Surrogate-model predictions

Calculations on one Lu atom in place of a host Cu atom in the first coordination shell of Na at a site normally held by Cu in cuprite Cu2O with ML-estimated HSE06 (remark: shallow levels aren't counted) yield a CBM-referenced depth of ε(+1/0) of 0.39 eV. Calculations on the Zn_Al-N_i pair in wurtzite AlN with surrogate HSE06 (remark: shallow levels aren't counted) yield a E(+2/+1) − E_VBM of 0.92 eV. With surrogate HSE06, we obtain for As on the O sublattice and Se at a site normally held by O on neighbouring sites in β-Ga2O3 (remark: shallow levels aren't counted) a transition level above valence band (+1/0) of 2.65 eV. Calculations on the Fe_Hf-S_O complex in Hf0.5Zr0.5O2 in hafnia's polar orthorhombic form, with Hf and Zr in alternate (001) planes with ML-estimated HSE06 (remark: shallow levels aren't counted) yield a transition level above valence band (+7/+6) of 0.45 eV. Calculations on Se at an O site paired with a Si_Hf substitution in polar orthorhombic HfO2 with surrogate HSE06 (remark: shallow levels aren't counted) yield a +2/0 level relative to the VBM of 1.98 eV. With ML-r2SCAN, we obtain for Ar in interstitial configuration [0] in LiTaO3 (rhombohedral) an activation energy for migration of 1 eV. With ML-HSE06, we obtain for a nearest-neighbor pair of a Fe atom at an interstitial site and P substituting for O in anatase (TiO2) a complex binding energy for total charge +8 of -0.99 eV. With estimated HSE06, we obtain for Na on Si's site next to Sn on Si's site in β-Si3N4 (space group P63/m) a Fermi-level-dependent binding energy at the valence band's top of 0.39 eV. Calculations on a single Sn atom replacing Si with B at a site normally held by Si as its nearest neighbour in Si2N2O (space group Cmc21) with ML-HSE06 yield a binding energy (positive if they attract) (between neutral defects) of 0.42 eV. Calculations on a complex of a vacancy on the O site and interstitial Cu in α-Al2O3 with ML-estimated HSE06 yield a pair binding energy for a Fermi level at the valence band's top of -1.81 eV. With ML-estimated HSE06, we obtain for a complex of W substituting for Zr and one In atom in place of a host Si atom at nearest-neighbour separation in ZrSiO4 (space group I41/amd) (remark: shallow levels aren't counted) a transition level above valence band (-2/-3) of 6.44 eV. With ML-estimated HSE06, we obtain for the O_C-Li_i pair in 3C-SiC (remark: shallow levels aren't counted) a location of ε(+3/+2) above the valence band edge of 1.05 eV. Calculations on the Mo interstitial in the +2 charge state in CaF2 (fluorite-type) with ML-r2SCAN yield an activation energy for migration of 2.07 eV. With ML-HSE06, we obtain for O at a site normally held by Si with K substituting for Ge as its nearest neighbour in zinc-blende SiGe (space group F-43m) (an ordered alloy) (remark: shallow levels aren't counted) a +1/0 thermodynamic level below the CBM of 0.83 eV. With ML-HSE06, we obtain for the nearest-neighbour pair of substitutional Lu on the Zr site and Ti on the Zr sublattice in monoclinic ZrO2 a charge-neutral pair binding energy of 0.27 eV. With surrogate HSE06, we obtain for one Ag atom in place of a host Si atom with P at a site normally held by O as its nearest neighbour in α-quartz SiO2 a binding energy with pair and constituents neutral of 6.66 eV.